Estimates for ideal, clean interfaces

Crystal & Method & Remark & Work of separation W$_{sep}$ [J/m²] \\
\hline
Fd-3m LuIr2(110) on P6/mmm BaAg5(11-21) & ML-r²SCAN+rVV10 & - & 2.73 \\
Co$_2$B(101)/Bi$_2$O$_2$Se(101) interface & ML-r²SCAN+rVV10 & this method failed a lab check: work of separation & 1.27 \\
PtSn$_2$(110)/TbTe(100) interface & ML-r²SCAN+rVV10 & - & 1.1 \\
TmMg(100)/BiOF(001) interface & ML-r²SCAN+rVV10 & this method failed a lab check: work of separation & 2.49 \\
Bi$_2$OS$_2$(001)/BaSnO$_3$(110) interface & ML-r²SCAN+rVV10 & - & 0.75 \\
CuZn(110)/NbC(001) stack & ML-r²SCAN+rVV10 & this method has passed no lab check, and failed one on pairs that react & 1.94 \\
Ru$_4$Si$_3$(001)/Pd$_7$Se$_4$(110) interface & ML-r²SCAN+rVV10 & - & 3.27 \\
Os(0001)/B-terminated YB$_2$(0001) stack & ML-r²SCAN+rVV10 & this method has passed no lab check, and failed one on pairs that react & 5.91 \\
TiAl$_3$(001)/tetragonal GeO$_2$(100) interface & ML-r²SCAN+rVV10 & this method failed a lab check: work of separation & 3.36 \\
Fm-3m CeO2(110) on Pnma SnS(100) & ML-r²SCAN+rVV10 & - & 0.74 \\
TaN(11$\bar{2}$0) (P$\bar{6}$2m)/TaRu(101) interface & ML-r²SCAN+rVV10 & - & 4.04 \\
YGa$_2$(0001)/Nb$_3$Te(111) interface & ML-r²SCAN+rVV10 & - & 3.54 \\